These calculated values have been blurred a little, so none is exact

We ran approximate HSE06 on the nearest-neighbour pair of the N interstitial and the N interstitial in wurtzite AlN (P63mc) (remark: the host may rearrange around N_i–N_i(-4); N_i–N_i(-4) may not be converged) and found that its transition level above valence band (-2/-4) is 5.04 eV. We ran approximate HSE06 on a vacant Zr site with the Ta_Hf substitutional defect as its nearest neighbour in HfZrO4 (Pc) (an ordered alloy) (remark: Ta_Hf–v_Zr can rearrange into a lower defect) and found that its thermodynamic charge transition level (-3/-4) from the valence band is 5.28 eV. We ran approximate HSE06 on La on Hf's site next to interstitial Li in monoclinic HfO2 (remark: some electrons of La_Hf–Li_i(-1) may be the host's own; some electrons of La_Hf–Li_i(-2) may be the host's own) and found that its location of ε(-1/-2) above the valence band edge is 5.72 eV. We ran approximate HSE06 on the Al vacancy beside N at an O site in theta-Al2O3 (remark: N_O–v_Al(-3) may not be converged; N_O–v_Al(-4) may not be converged; N_O–v_Al can rearrange into a lower defect) and found that its (-3/-4) level measured from the valence band maximum is 4.14 eV.